Calculated results with some random noise added

compound	symmetry	system	functional	remark	result
c-Si	-	(As$_{Si}$ + Ge$_{Si}$) complex	approximate HSE06	-	E$_{bind}$ (positive if bound) for (As$_{Si}$–Ge$_{Si}$)[+] formed from As$_{Si}$[+] + Ge$_{Si}$[0] 0.06 eV
4H-SiC	P63mc	B on C's site next to Sc on Si's site	approximate HSE06	B_C–Sc_Si can rearrange into a lower defect	transition level ε(-/2-) measured from the VBM 2.28 eV
monoclinic HfO$_2$	-	(Sn$_{Hf}$ + V$_{O}$) complex	approximate HSE06	-	E$_{bind}$ (positive if bound) for neutral pair from neutral constituents 2.27 eV
corundum Al$_2$O$_3$	-	migration of the Na interstitial, q=+1	approximate r²SCAN	-	migration barrier in the (0 0 1) plane 2.68 eV